Properties predicted by machine learning for materials that may not exist.

ML-r2SCAN run on ZrPd8Al2 [Immm] finished: imaginary part of the interband dielectric function at 1.5 eV = 24.8
ML-r2SCAN run on HfCu2Si2 [P4/nmm] finished: imaginary part of the interband dielectric function at 1.5 eV = 28.1
ML-r2SCAN run on tricobalt boride [P2221] finished: imaginary part of the interband dielectric function at 1.5 eV = 33.7
ML-r2SCAN+rVV10 run on MgNd4Zr3Te8 [R-3m] finished: imaginary part of the interband dielectric function at 1.5 eV = 6.7
ML-r2SCAN run on LaMnSn2 [Cc] finished: imaginary part of the interband dielectric function at 1.5 eV = 24.8
ML-r2SCAN run on CaMg6Al [Amm2] finished: imaginary part of the interband dielectric function at 1.5 eV = 24.1
ML-r2SCAN+rVV10 run on Sr2Au2Bi [P4/mbm] finished: imaginary part of the interband dielectric function at 1.5 eV = 19.1
ML-r2SCAN+rVV10 run on In2Sn3Sb2 [Pnnm] finished: imaginary part of the interband dielectric function at 1.5 eV = 45.8